monoclinic Na2AgNi2O8 (P2_1)
functional: ML-hybrid DFT (HSE06)
lead of parallel spins over the best other order: -4 meV per magnetic atom

Ta9Ru15Al8 (P321)
functional: ML-DFT (r2SCAN)
lead of parallel spins over the best other order: -1 meV per magnetic atom

monoclinic VWS3 (Cm)
functional: ML-DFT (r2SCAN)
lead of parallel spins over the best other order: -54 meV per magnetic atom

orthorhombic FeSn(PO4)2 (Pmn2_1)
functional: ML-r2SCAN+U
lead of parallel spins over the best other order: -2 meV per magnetic atom